{"compound": "La₅GaSi₄O₁₇", "space_group": "Pnnm", "method": "ML-DD-r2SCANH with spin-orbit coupling", "predicted band gap [eV]": 7.66}
{"compound": "ordered Mg₀.₂₅Zn₀.₇₅Te", "space_group": "P4̄3m", "method": "ML-r2SCAN+rVV10", "hole mass [m_e]": 0.62}
{"compound": "La₉Al₃Sb₂", "space_group": "P3̄m1", "method": "ML-r2SCAN", "formation energy [eV/atom]": -0.59}
{"compound": "KAl₃Zn₇P₆Se₃", "space_group": "Pnnm", "system": "vacancy on the selenium sublattice", "method": "ML-r2SCAN with HSE06 band edges", "remark": "further charges may be stable", "transition level above valence band (+1/0) [eV]": 0.86}
{"compound": "C₁₅H₁₇NO", "space_group": "P2₁", "system": "C–N antisite pair, charge: 0", "method": "ML-r2SCAN", "energy to exchange two nearby atoms [eV]": 0.58}
{"compound": "In4SnPo4", "space_group": "Pa-3", "method": "ML-r2SCAN", "formation energy [eV/atom]": -0.26}
{"compound": "Ba₄Si₃Ag₃Te₂Au₅S₁₂", "space_group": "P1̄", "method": "ML-r2SCAN and r2SCAN+rVV10", "static dielectric constant": 12.4}
{"compound": "Y4Cu2Sn3Bi2O3", "space_group": "Amm2", "method": "ML-r2SCAN", "predicted band gap [eV]": 0.00}